These calculated values have been blurred a little, so none is exact

zincblende BN in No. 216, Cl_i diffusion, singly positive | approximate r²SCAN | migration barrier for 3D percolation 2.97 eV
zircon-type HfSiO4 in No. 141, N_i diffusion, triply positive | approximate r²SCAN | migration barrier for 3D percolation 2.42 eV
anatase TiO2 in No. 141, Cu_i diffusion, doubly positive, unpaired electrons: 1 | approximate r²SCAN | migration barrier for 3D percolation 1.26 eV
WC-type TaN in No. 187, V_N-mediated C_N diffusion | approximate r²SCAN | migration barrier in the (0 0 1) plane 4.95 eV
bixbyite Sc2O3 in No. 206, K_i diffusion, singly positive | approximate r²SCAN | migration barrier for 3D percolation 2.32 eV
wurtzite ZnO in No. 186, He_i diffusion, net charge 0 | approximate r²SCAN | migration energy (E_m) parallel to [0 0 1] 0.82 eV
rutile SnO2 in No. 136, Al_i diffusion, triply positive | approximate r²SCAN | migration energy (E_m) parallel to [0 0 1] 0.25 eV
zincblende BAs in No. 216, V_B-mediated Mg_B diffusion, net charge -4 | approximate r²SCAN (remark: The guest and the vacancy have formal charges of one sign, so they may repel, and be kept together only by the definition; The r2SCAN search in 216 sites also met a path whose top is at only about 3.3 eV; The program warned of excitonic_instability at the lowest form or on the highest hop, so an electronic state may not be the lowest; At the highest saddle the closed shell isn't the lowest electronic state; In r2SCAN a state with 2 unpaired electrons is lower at the lowest form or the saddle, and no path was calculated in it) | migration barrier for 3D percolation 4.14 eV
SiC in P63mc, As migration by the interstitial mechanism, 4H, charge +3 | approximate r²SCAN | migration barrier in the (0 0 1) plane 2.55 eV
wurtzite BeO in No. 186, Au_i diffusion, singly positive | approximate r²SCAN | migration barrier in the (0 0 1) plane 1.34 eV
zincblende GaP in No. 216, V_P-mediated S_P diffusion, doubly positive | approximate r²SCAN (remark: The guest and the vacancy have formal charges of one sign, so they may repel, and be kept together only by the definition) | migration barrier for 3D percolation 2.52 eV
fluorite-type CaF2 in No. 225, Sb_i diffusion, singly negative | approximate HSE (remark: The lowest form's or the saddle's largest moves, in the smaller cell and then in HSE06, add up to over 0.8 Å, so HSE06's value is less sure) | migration barrier for 3D percolation 0.4 eV
bixbyite Y2O3 in No. 206, Zr_i diffusion, net charge +4 | approximate r²SCAN (remark: r2SCAN's barrier changed by -0.51 eV from the smaller supercell to the larger, so it may not be converged in the cell's size; In r2SCAN a form with the displaced host atom further from the guest, or the host further rearranged, lies up to 0.5 eV below the lowest compact form) | migration barrier for 3D percolation 1.98 eV
diamond-cubic Si in No. 227, Cl_i diffusion, singly positive | approximate r²SCAN (remark: The program warned of excitonic_instability at the lowest form or on the highest hop, so an electronic state may not be the lowest; At the highest saddle the closed shell isn't the lowest electronic state) | migration barrier for 3D percolation 2.31 eV
α-quartz GeO2 in No. 152, B_i diffusion, singly positive | approximate HSE | migration barrier for 3D percolation 2.89 eV
C54 TiSi2 in No. 70, V_Si-mediated P_Si diffusion | approximate r²SCAN | migration energy (E_m) parallel to [1 0 0] 0.94 eV